In place of calculations or measurements, all entries below give a machine-learned model's estimate of what the named method would yield. Some random noise has been added.

With ML-estimated r2SCAN+rVV10, the work of separation for Zr-ended CaZrO3(010) (orthorhombic perovskite structure) coated with Nb(110), with an amount of B equivalent to 1/2 ML at the boundary (remark: this method failed a lab check: a work of adhesion's change between two substrates) is 2.0 J/m².
For reference, the ML-estimated r2SCAN film-substrate work of separation (including relaxation, with the impurity remaining on the surface where it is more stable) for an overlayer of Au(111) on Ta-ended Ta2N(10-11) (ε-Fe2N structure) with H at a coverage of 1 ML at the buried interface (remark: not checked against measurements) is 0.74 J/m2.
For RuAl(110) deposited over Cl at a dose of 6.8e14 cm^-2 on Sr-ended SrHfO3(101) (orthorhombic perovskite structure) (remark: not checked against measurements), ML-estimated r2SCAN gives the separation energy per unit area (after relaxation, impurity kept on the side that minimizes the energy) as about 0.4 J/m².
The ML-estimated r2SCAN+rVV10 functional places the work of separation (relaxed separated slabs minus the joined interface, per unit area, with the impurity on its preferred side) for a layer of Os(0001) on a substrate of rutile-type GeO2(110) with Al at a dose of 7.0e14 cm^-2 sandwiched between them (remark: this method failed a lab check: a work of adhesion's change between two substrates) at 2.1 J/m².
Turning to Ag(111)/Ta2O5(100) (B-type pentoxide structure) with 1.9e14 Cl atoms per square centimetre between film and substrate (remark: not checked against measurements), the ML-estimated r2SCAN relaxed work of separation (cost per unit area of detaching the film, with the impurity on the more favourable face) amounts to about 0.26 J/m².
Property: relaxed separation work (lower of the values for leaving the impurity on the film or on the substrate); system: the Sn(100)-on-ZrSiO4(100) (zircon structure) interface carrying 13.9 atoms/nm² of C (remark: this method failed a lab check: a work of adhesion's change between two substrates); ML-estimated r2SCAN+rVV10 value: 0.5 J/m².
The work of separation (relaxed, with the impurity staying on whichever surface gives the lower energy) obtained with ML-estimated r2SCAN+rVV10 for Sr(001) on SnO(001) (litharge structure) with 13.9 Cr atoms per square nanometre where the two meet (remark: this method failed a lab check: a work of adhesion's change between two substrates) is 0.8 J/m².
The table lists the ML-estimated r2SCAN+rVV10 relaxed separation work (lower of the values for leaving the impurity on the film or on the substrate) for Na(110) in contact with rock salt-type TaN(001) across an interface containing Al impurities at 1.1e15 cm⁻² (remark: this method has passed no lab check, and failed one on pairs that react) as 1.1 J/m².
The interfacial work of separation for an interface holding a sheet density of 2.5e14 O atoms per cm² between Os(0001) and MnP-type NiGe(111) (remark: not checked against measurements), according to ML-estimated r2SCAN, is about 2.1 J/m².
